{"compound": "Cu₂Cd₂Zn₃SiTe₈", "space_group": "Pmn2₁", "system": "(100) facet, from the bulk band edges", "method": "ML-r²SCAN+rVV10", "E_vac − E_VBM [eV]": 4.87}
{"compound": "Rh(111) on a Ca-terminated CaSnO₃(010) (orthorhombic perovskite structure) substrate", "method": "ML-r²SCAN+rVV10", "remark": "this method failed a lab check", "ideal work of separation [J/m2]": 1.20}
{"compound": "a-SiO₂ with a MoOs overlayer", "method": "ML-r²SCAN", "remark": "a learned potential made the glass; this method failed a lab check", "effective metal work function [eV]": 4.14}
{"compound": "GeSi₂S₆", "space_group": "Fdd2", "system": "(111) facet", "method": "ML-r²SCAN", "E_vac − E_VBM [eV]": 6.11}
{"compound": "AlSb/In₀.₅Ga₀.₅As₀.₈₇₅P₀.₁₂₅ heterostructure on a (001) In₀.₈₁₂₅Ga₀.₁₈₇₅As substrate", "method": "ML-HSE06 with spin–orbit coupling", "remark": "this method failed a lab check", "conduction band discontinuity ΔEc (positive if higher in In₀.₅Ga₀.₅As₀.₈₇₅P₀.₁₂₅) [eV]": -1.04}
{"compound": "HfMnBa₂O₆", "space_group": "P1̄", "method": "ML-HSE06", "electronic dielectric constant": 5.19}
{"compound": "GaCr₂", "space_group": "I4/mcm", "method": "ML-r²SCAN", "ħω_p [eV]": 2.29}
{"compound": "RhCoRbO₃", "space_group": "P2₁/m", "method": "ML-r²SCAN", "E_form [eV atom⁻¹]": -1.20}